Estimated by a model fitted to DFT

Task: estimate the ML-HSE06 result for a nearest-neighbor pair of a nitrogen atom at an interstitial site and carbon in place of one nitrogen atom in wurtzite GaN (remark: shallow levels aren't counted).
Answer: transition level above valence band (+2/0) 1.38 eV

Q: What does ML-estimated r2SCAN give for Mn_Mg + V_Mg complex [-1] in MgO (Fm-3m) (rock-salt)?
A: The activation energy for migration is 2.26 eV.

Task: estimate the estimated HSE06 result for interstitial Al atoms, q = +3 in monoclinic ZrO2.
Answer: hopping barrier for long-range diffusion 2.23 eV

Task: estimate the ML-predicted r2SCAN result for interstitial Ni carrying total charge +2 in SiC (P63mc) (4H).
Answer: kinetic barrier to long-range diffusion 2.26 eV

Task: estimate the ML-estimated HSE06 result for an extra, interstitial Co atom beside W substituting for Hf in HfZrO4 (Pc) (an ordered alloy) (remark: shallow levels aren't counted).
Answer: +3/+2 charge-state transition energy above the VBM 2.92 eV

Task: estimate the estimated HSE06 result for the Al_Hf-As_O complex in monoclinic HfO2 (remark: shallow levels aren't counted).
Answer: thermodynamic charge transition level (+6/+4) from the valence band 0.96 eV

Task: estimate the ML-HSE06 result for the C-on-La substitution and one Li atom in an interstitial position side by side in hexagonal La2O3 (remark: shallow levels aren't counted).
Answer: +4/+3 level, VBM-referenced 0.31 eV